Machine-learning estimates, not calculations

ML-estimated r2SCAN+rVV10 predicts that cubic NiSi₂(110) on top of rhombohedral PtCoO₂(011̄2) has an interfacial work of separation of 2.2 J/m^2.

ML-estimated r2SCAN+rVV10 gives P-6m2 TaN(10-10) on Fm-3m LiBr(110) (remark: this method failed a lab check: work of separation) an interfacial work of separation of 0.3 J/m^2.

ML-estimated r2SCAN+rVV10 predicts that cubic Co(111) on top of tetragonal Nb₅Se₄(110) has an interfacial work of separation of 2.2 J/m^2.

ML-estimated r2SCAN+rVV10 gives orthorhombic SrSn(001) on top of orthorhombic TiB(210) an interfacial work of separation of 1.7 J/m^2.

ML-estimated r2SCAN+rVV10 gives tetragonal Nb₃Si₂(110) on top of orthorhombic ZrSi(001) an interfacial work of separation of 3.6 J/m^2.

ML-estimated r2SCAN+rVV10 gives cubic YH₂(111) on top of orthorhombic ZnAs(010) (remark: this method failed a lab check: work of separation) an interfacial work of separation of 1.3 J/m^2.

ML-estimated r2SCAN+rVV10 predicts that P63/mmc Ti2AlN(0001) on Immm LiC(112) (remark: this method failed a lab check: work of separation) has an interfacial work of separation of 2.8 J/m^2.

ML-estimated r2SCAN+rVV10 gives cubic Ag(111) on top of hexagonal PbI₂(0001) (remark: this method failed a lab check: work of separation) an interfacial work of separation of 0.4 J/m^2.

ML-estimated r2SCAN+rVV10 gives Fddd TiGe2(111) on P63/mmc Nb2AlC(0001) an interfacial work of separation of 3.9 J/m^2.

ML-estimated r2SCAN+rVV10 gives AgMg(110) on PtCoO2(11−20) (delafossite structure) (remark: this method has passed no lab check, and failed one on pairs that react) an interfacial work of separation of 2.7 J/m^2.

ML-estimated r2SCAN+rVV10 gives cubic TbAs(100) on top of cubic ScPt₃(110) an interfacial work of separation of 2.8 J/m^2.

ML-estimated r2SCAN+rVV10 gives tetragonal MoSi₂(001) on top of orthorhombic TiB(101) an interfacial work of separation of 4.4 J/m^2.

ML-estimated r2SCAN+rVV10 predicts that cubic LiTl(100) on top of hexagonal C(0001) has an interfacial work of separation of 0.8 J/m^2.

ML-estimated r2SCAN+rVV10 predicts that orthorhombic Ca₂Sn(100) on top of triclinic Ca₂V₂O₇(100) has an interfacial work of separation of 1.4 J/m^2.

ML-estimated r2SCAN+rVV10 gives tetragonal IrO₂(101) on top of orthorhombic PtSi(011) an interfacial work of separation of 2.9 J/m^2.

ML-estimated r2SCAN+rVV10 gives hexagonal YB₂(101̄1) on top of rhombohedral PdCoO₂(011̄2) an interfacial work of separation of 2.9 J/m^2.

ML-estimated r2SCAN+rVV10 predicts that Pm-3m VTc(111) on Pbcn W2C(101) has an interfacial work of separation of 5.5 J/m^2.

ML-estimated r2SCAN+rVV10 gives tetragonal MnIr(112) on top of trigonal Ge₂Sb₂Te₅(0001) (remark: this method failed a lab check: work of separation) an interfacial work of separation of 1.7 J/m^2.

ML-estimated r2SCAN+rVV10 predicts that tetragonal W₅Si₃(110) on top of cubic ScS(100) has an interfacial work of separation of 1.8 J/m^2.

ML-estimated r2SCAN+rVV10 gives tetragonal MnPd(110) on top of cubic BN(110) (remark: this method failed a lab check: work of separation) an interfacial work of separation of 1.9 J/m^2.

ML-estimated r2SCAN+rVV10 predicts that monoclinic Ni₃Sn₄(201̄) on top of cubic AgBr(110) (remark: this method failed a lab check: work of separation) has an interfacial work of separation of 1.1 J/m^2.

ML-estimated r2SCAN+rVV10 predicts that tetragonal Si₃Ge(112) [diamond structure (110)] on top of tetragonal ZnF₂(110) has an interfacial work of separation of 1.2 J/m^2.

ML-estimated r2SCAN+rVV10 gives orthorhombic FeAl₃Si₂(100) on top of rhombohedral RbYS₂(101̄4) (remark: this method failed a lab check: work of separation) an interfacial work of separation of 0.6 J/m^2.

ML-estimated r2SCAN+rVV10 predicts that hexagonal Sm(0001) on top of cubic Nb(111) has an interfacial work of separation of 3 J/m^2.